Estimated by a model fitted to DFT

zircon-type ZrSiO4, interstitial Li next to interstitial Mn by estimated HSE06 (remark: shallow levels aren't counted) → transition level above valence band (+3/+2) 2.66 eV
α-Al2O3, one Se atom in place of a host O atom with Si at a site normally held by Al as its nearest neighbour by ML-HSE06 → binding energy for all-neutral constituents 0.8 eV
Y3Al5O12 (space group Ia-3d), migration of interstitial Nb, garnet, charge +5 by ML-predicted HSE06 → migration barrier 1.73 eV
tetragonal GeO2, complex of a F_O substitution and lithium at a germanium site by surrogate HSE06 → equilibrium binding energy at the valence band's top 0.69 eV
tetragonal SrTiO3 (space group I4/mcm), Si-on-O substitution with substitutional La on the Sr site as its nearest neighbour by estimated HSE06 (remark: shallow levels aren't counted) → CBM-referenced depth of ε(0/-1) 0.63 eV
wurtzite AlN, Ga in place of one N atom next to S replacing a N atom by ML-HSE06 → stabilization energy of the pair in Ga_N(-2) + S_N(+1) → Ga_N–S_N(-1) 1.12 eV
low quartz (SiO2), nearest-neighbour configuration of interstitial Be and the F_O substitutional defect by surrogate HSE06 → binding energy of the neutral pair 1.54 eV
beta-Ga2O3, Al_Ga-P_Ga complex by surrogate HSE06 (remark: shallow levels aren't counted) → transition level above valence band (+2/0) 3.69 eV